Machine-learning estimates, not calculations

When Pm-3n Nb3Ge(111) on Im-3m Fe(110) is calculated with ML-r²SCAN+rVV10, the work of separation is 3.8 J/m².

We ran ML-r²SCAN+rVV10 on cubic PtP2 (110)/orthorhombic BiInO3 (100) and found that its work of separation is 1.4 J/m².

When bct In (101)/cubic LaZn (111) is calculated with ML-r²SCAN+rVV10, the work of separation is 2.1 J/m².

When Fm-3m Co2MnSn(100) on Pm-3m ThTe(110) is calculated with ML-r²SCAN+rVV10, the work of separation is 3.1 J/m².

When cubic Ba3SnO (100)/hexagonal NiSb (10-10) is calculated with ML-r²SCAN+rVV10, the work of separation is 1.5 J/m².

When tetragonal Pd4S (001)/rhombohedral KLaO2 (10-14) is calculated with ML-r²SCAN+rVV10 (remark: this method failed a lab check: work of separation), the work of separation is 1.6 J/m².

When L12 ThRh3 (100)/CrSi2-type TaGe2 (0001) is calculated with ML-r²SCAN+rVV10, the work of separation is 4.5 J/m².

We ran ML-r²SCAN+rVV10 on hexagonal TiSe (10-10)/cubic Li2Te (110) (remark: this method failed a lab check: work of separation) and found that its work of separation is 0.8 J/m².

When orthorhombic IrGe (101)/3C-Ag (110) is calculated with ML-r²SCAN+rVV10, the work of separation is 2.2 J/m².

We ran ML-r²SCAN+rVV10 on Pna21 BeSiN2(010) on P63/mmc AgCoO2(0001) and found that its work of separation is 1.6 J/m².

We ran ML-r²SCAN+rVV10 on Pm-3m HoRh(110) on P63/mmc C(0001) and found that its work of separation is 0.9 J/m².

We ran ML-r²SCAN+rVV10 on L12 ScRh3 (100)/cubic NiAl (110) and found that its work of separation is 4.4 J/m².

We ran ML-r²SCAN+rVV10 on B2 NdHg (110)/cubic SiGe (110) (remark: this method failed a lab check: work of separation) and found that its work of separation is 2.4 J/m².

We ran ML-r²SCAN+rVV10 on the Be (0001)/BiOCl (001) (matlockite structure) interface (remark: this method failed a lab check: a work of adhesion's change between two substrates) and found that its work of separation is 0.2 J/m².

We ran ML-r²SCAN+rVV10 on hexagonal LiPd (10-10)/tetragonal MnF2 (110) (remark: this method failed a lab check: work of separation) and found that its work of separation is 1.3 J/m².

When TiAl3-type NbGa3 (112)/B2 HoHg (100) is calculated with ML-r²SCAN+rVV10, the work of separation is 2.9 J/m².